Estimated by a model fitted to DFT

monoclinic HfO2, complex of a missing Hf atom and an O atom at an interstitial site / surrogate HSE06 (remark: shallow levels aren't counted) / -4/-6 level, VBM-referenced 3.42 eV
3C-SiC, +1 state of Cl_Si bound to a nearest-neighbour Si vacancy / surrogate r2SCAN / migration barrier 5.33 eV